A fitted model's guesses

With ML-r2SCAN, we obtain for Cd2Zn3Y10Se20 [Cmcm] (remark: without LO-TO splitting) a highest zone-center phonon frequency of 254 cm-1.
With ML-r2SCAN+U, we obtain for CoP4O11 (cobalt ultraphosphate) [P2_1/c] (remark: without LO-TO splitting) a highest zone-center phonon frequency of 1386 cm-1.
With ML-r2SCAN, we obtain for ScSr3N3 [P6_3/m] (remark: without LO-TO splitting) a highest zone-center phonon frequency of 610 cm-1.
With ML-r2SCAN, we obtain for AgDyTe2 [P2_12_12_1] (remark: without LO-TO splitting) a highest zone-center phonon frequency of 158 cm-1.
With ML-r2SCAN, we obtain for In24Nb2O41 [P222] (remark: without LO-TO splitting) a highest zone-center phonon frequency of 746 cm-1.
Calculations on Zr2O9As2 [C2/m] with ML-HSE06 (remark: without LO-TO splitting) yield a highest zone-center phonon frequency of 1014 cm-1.
Calculations on Zn4RaO5 [C2/m] with ML-r2SCAN (remark: without LO-TO splitting) yield a highest zone-center phonon frequency of 579 cm-1.
With ML-r2SCANh, we obtain for ZnSb4O9 [P2/c] (remark: without LO-TO splitting) a highest zone-center phonon frequency of 805 cm-1.
Calculations on SnMnCa [P4/nmm] with ML-r2SCAN (remark: without LO-TO splitting) yield a highest zone-center phonon frequency of 211 cm-1.
With ML-r2SCAN, we obtain for SrBeGeO4 [Cc] (remark: without LO-TO splitting) a highest zone-center phonon frequency of 906 cm-1.
Calculations on La2Fe3 [P-3m1] with ML-r2SCAN (remark: without LO-TO splitting) yield a highest zone-center phonon frequency of 234 cm-1.
With ML-r2SCAN, we obtain for HfAgKF6 [P3_112] (remark: without LO-TO splitting) a highest zone-center phonon frequency of 537 cm-1.